1. BeCu2SiSe4 [I-42m, No. 121], N(Se) defect: ML-DD-RSH-CAM (remark: further charges may be stable) acceptor ionization energy (0/-) 0.4 eV
2. YMg4Sc3Be4Au12 [I4/mmm], (001) surface: ML-r2SCAN meta-GGA workfunction 4.1 eV
3. YBO2S [Cmc21, No. 36], Va(O) defect: ML-r2SCAN with HSE06 band edges (remark: further charges may be stable) acceptor ionization energy (0/-) 3.8 eV
4. β-Al0.25In0.5Ga1.25O3/β-Al0.75In0.25GaO3 on a (010) β-Al1.25In0.25Ga0.5O3 substrate: an ML model of a dielectric-dependent hybrid+SOC (remark: this method failed a lab check) conduction band step from the first layer to the second layer 0.9 eV
5. Ni(111) on NiGe(111) (MnP structure): ML-r2SCAN+rVV10 (remark: this method failed a lab check) separation work 3.3 J/m^2
6. film of Zr5Si3 on AlGaN2 (10-10): ML-r2SCAN meta-GGA γ_int 0.8 J/m^2
7. Bi3Mg3La [R-3, No. 148], Sn(Bi) defect, defect formation energy minimized over growth conditions: ML-r2SCAN+rVV10 with HSE06 band edges (remark: further charges may be stable) formation energy for EF in the middle of the band gap 0.4 eV
8. tetragonal CuBSe2 (110)/tetragonal CsN3 (101) stack, fit 2: ML-r2SCAN+rVV10 (remark: this method failed a lab check) ideal work of separation (W_sep) 0.4 J/m^2
9. Be3SnPS2Cl3 [I212121]: an ML model of an optimally tuned hybrid predicted band gap 3.9 eV
10. Hf2PdO6 [Pca21, No. 29]: ML-r2SCAN meta-GGA effective mass of electrons 2.0 mₑ
11. La2GaAs [Cmcm]: ML-DFT (PBEsol) resistivity ρ at 300 K 98 μΩ·cm
12. Al0.125Ga0.875As/In0.0625Al0.5Ga0.4375As0.8125P0.1875 on a (001) GaAs substrate: ML-HSE06+SOC (remark: this method failed a lab check) conduction band step from the first layer to the second layer 0.2 eV
13. fluorite CaF2 (111)/tetragonal AgAlS2 (110) stack: ML-r2SCAN+rVV10 (remark: this method failed a lab check) ideal work of separation (W_sep) 0.8 J/m^2
14. PdN4H12I4 [C2/m, No. 12]: ML-r2SCAN+rVV10 (remark: without LO-TO splitting) top zone-centre optical mode 3370 1/cm
15. cubic InAs (110) covered by monoclinic CuNbO3 (110): ML-r2SCAN+rVV10 with HSE06 band edges valence band step from the substrate to the film -1.1 eV
16. AuAg2Mg8 [C2/m, No. 12]: ML-r2SCAN meta-GGA shear modulus 26 GPa
17. Nb2CS2/single-layer BiOBr: ML-r2SCAN+rVV10 with HSE06 band edges (remark: this method failed a lab check) n-type Schottky barrier height 0.9 eV
18. Cu2PbO3 [Cm]: ML-r2SCAN meta-GGA isotropic average of the lattice thermal conductivity tensor at 300 K without isotopic disorder (phonon Boltzmann equation, r2SCAN meta-GGA) 4 W/(m K)
19. film of ZrBi on Si (001): ML-r2SCAN with HSE06 band edges (remark: this method failed a lab check) n-type Schottky barrier height 0.2 eV
20. Pm-3m SrTiO3(110) on P4/nmm BaZrN2(001): ML-r2SCAN+rVV10 (remark: this method failed a lab check) ideal work of separation (W_sep) 0.6 J/m^2
21. Li3Ge2Sb10P9O50 [P21/c], (001) surface: ML-r2SCAN+rVV10 γ_surf 0.8 J/m^2
22. SnPd2La [R-3m, No. 166]: ML-r2SCAN meta-GGA predicted band gap 0.0 eV
23. amorphous Hf77B13La10 oxide: ML-r2SCAN+rVV10 (remark: a learned potential made the glass) mass density (ρ) 8.4 g cm⁻³
24. Na2CdSiO4 [I-4], Al on Si's site: ML-r2SCAN with HSE06 band edges (remark: further charges may be stable) donor level (+/0) above Ev 0.7 eV
25. cubic CoAl2O4 (110) covered by trigonal BaMg2P2 (10-11): ML-r2SCAN+rVV10 with HSE06 band edges valence band step from the substrate to the film 2.0 eV
26. W [Im-3m], dilute Ti solute: ML-r2SCAN meta-GGA E_sol relative to the pure solute element -0.7 eV
27. AlInIr2 [Pm-3, No. 200], (100) surface: ML-r2SCAN meta-GGA γ_surf 1.6 J/m^2
28. TiSiB6 [Cmce, No. 64], (110) surface, from the bulk band edges: ML-r2SCAN meta-GGA ionization energy 5.0 eV
29. CuCo3Sc4 [P4/mmm, No. 123]: ML-r2SCAN+rVV10, from the Fermi surface average plasma frequency 4.2 eV
30. cadmium zirconate [Pnma, No. 62], Zr(i) defect, defect formation energy minimized over growth conditions: ML-r2SCAN with HSE06 band edges (remark: further charges may be stable) formation energy for EF in the middle of the band gap 0.9 eV
31. Zr2GeO6 [P-1, No. 2]: ML-r2SCAN meta-GGA effective mass of holes 4 mₑ
32. titanium monoarsenide [Fm-3m, No. 225]: ML-DFT (PBEsol) resistivity ρ at 300 K 29 μΩ·cm